compound; space group; case; functional; ionization energy [eV]
sodium chromite (NaCrO2); C2/m, monoclinic; (20-1) surface; ML-r²SCAN+U; 3.36